Output of a DFT surrogate for real and hypothetical materials:

ML-r2SCAN+rVV10 with HSE06 band edges predicts that P4/mmm Sr2Nb5O9(001) on Fddd BaAu2P4(011) (remark: this method failed a lab check) has an n-SBH of 0.30 eV.
ML-r2SCAN+rVV10 gives Ba2CoTeSe2 in Pnma, #62 (remark: without LO-TO splitting) a highest phonon wavenumber at q = 0 (without LO–TO splitting) of 232 cm-1.